compound & functional & remark & work of separation per unit area [J/m²] \\
\hline
cubic ZnS (110) grown on monoclinic Y$_{2}$MoO$_{6}$ (010) & ML-r2SCAN+rVV10 & this method failed a lab check & 0.84 \\
orthorhombic LaYO$_{3}$ (100) grown on orthorhombic InOF (111) & ML-r2SCAN+rVV10 & this method failed a lab check & 1.74 \\
Pnma PtGe(001) on R-3m Y2C(0001) & ML-r2SCAN+rVV10 & this method failed a lab check & 3.18 \\
Td-WTe$_{2}$ (001) grown on tetragonal Ba$_{2}$HfS$_{4}$ (001) & ML-r2SCAN+rVV10 & this method failed a lab check & 0.35 \\